Task: estimate the ML-r²SCAN result for Sr2AgIn4Al3 (space group P-4m2).
Answer: cohesive energy of the solid 2.99 eV per atom

Task: estimate the ML-r2SCAN+rVV10 result for Sr2ZnO2Br2 (space group I4/mmm).
Answer: cohesive energy of the solid 4.43 eV per atom

Q: What does ML-r²SCAN give for VNb3Au4 (space group C2/m)?
A: The cohesive energy of the solid is 4.85 eV per atom.

Task: estimate the ML-r2SCAN+rVV10 result for C12H23NSb4 (space group Cc).
Answer: cohesive energy of the solid 4.16 eV per atom

Task: estimate the ML-r2SCAN+rVV10 result for orthorhombic Fr2PdSeS (space group Imm2, #44).
Answer: cohesive energy of the solid 3.44 eV per atom

Q: What does ML-r2SCAN+rVV10 give for tetragonal CaCdZn2Te4 (space group I-42m, #121)?
A: The cohesive energy of the solid is 2.82 eV per atom.

Q: What does ML-r²SCAN give for hexagonal Zr2Mn3Si (space group P63/mmc, #194)?
A: The cohesive energy of the solid is 4.69 eV per atom.

Q: What does ML-r2SCAN+rVV10 give for RbNaMg2P2 (space group P4mm)?
A: The cohesive energy of the solid is 2.87 eV per atom.

Q: What does ML-r²SCAN give for tetragonal RuAu8 (space group I4/mmm, #139)?
A: The cohesive energy of the solid is 3.63 eV per atom.

Task: estimate the ML-r²SCAN result for orthorhombic RbTeF5 (space group Pnma, #62).
Answer: cohesive energy of the solid 3.62 eV per atom

Q: What does ML-r2SCAN+rVV10 give for triclinic Rb3Sr3Cd3Cl8F7 (space group P1, #1)?
A: The cohesive energy of the solid is 4.00 eV per atom.

Q: What does ML-r²SCAN give for hexagonal Zr3RhTa3Ni2 (space group P-62m, #189)?
A: The cohesive energy of the solid is 6.52 eV per atom.

Task: estimate the ML-r²SCAN result for rhombohedral Ca3ScAlAs4 (space group R3c, #161).
Answer: cohesive energy of the solid 4.09 eV per atom

Task: estimate the ML-r²SCAN result for orthorhombic Rh2NbSi (space group Cmcm, #63).
Answer: cohesive energy of the solid 6.30 eV per atom

Task: estimate the ML-r2SCAN+rVV10 result for hexagonal TiBi2 (space group P63mc, #186).
Answer: cohesive energy of the solid 3.43 eV per atom

Task: estimate the ML-r²SCAN result for triclinic ordered Sr2Hf0.5Ti0.5Pd7Au2 (space group P-1, #2).
Answer: cohesive energy of the solid 4.32 eV per atom